# Estimates from a network trained on simulations for possibly hypothetical materials

crystal  symmetry  method  energy of formation [eV per atom]
Ba2V2FeCo2NiP4  No. 26  ML-DFT-r2SCAN  -0.8